Estimated by a model fitted to DFT

With estimated HSE06, we obtain for Hf on Al's site next to Na on Al's site in θ-Al2O3 an association energy for Hf_Al(-1) + Na_Al(-2) → Hf_Al–Na_Al(-3) of -0.39 eV.
With ML-estimated HSE06, we obtain for the Ti_W-Cr_i complex in 2H-WSe2 (P63/mmc) an energy lowering upon pairing, Ti_W(-2) + Cr_i(+2) → Ti_W–Cr_i(0) of 1.98 eV.
Calculations on a Te atom occupying an O site beside N replacing an O atom in monoclinic ZrO2 with ML-predicted HSE06 yield a binding energy (positive if they attract) (N_O(-1) + Te_O(+2) → N_O–Te_O(+1)) of 1.79 eV.
With estimated HSE06, we obtain for the 1NN complex of a vacancy left by a missing Si atom with a single Ge atom replacing C in 3C-SiC a binding energy for Ge_C(+1) + v_Si(+1) → Ge_C–v_Si(+2) of 3.17 eV.